Estimates from a network trained on simulations for possibly hypothetical materials (not calculations)

| Compound | Symmetry | System | Theory | Result |
|---|---|---|---|---|
| In2Ga7 | P-31m | - | ML-DFT (r2SCAN) | permittivity at 633 nm (ε1) -38.0 |
| Hg2CuO2F2 | I4/mmm | - | ML-r2SCAN and HSE06 | highest polar longitudinal frequency 644 cm-1 |
| Cs4Ba4PoTeO12 | C2/m | - | ML-DFT (r2SCAN) | density 5.91 g/cm³ |
| Ho(CO3)Br | Pnma | at 300 K | ML-DFT (r2SCAN) | median free path (heat carriers) 11.0 nm |